Estimates, from a fitted model

A: AgP has an ML-estimated linear thermal expansion coefficient of 1.1 10⁻⁶ K⁻¹.
A: Co0.3Fe0.7K0.98O2 has an ML-estimated linear thermal expansion coefficient of 19.1 10⁻⁶ K⁻¹.
A: Nd4Sm6Cd3O18 has an ML-estimated linear thermal expansion coefficient of 12.6 10⁻⁶ K⁻¹.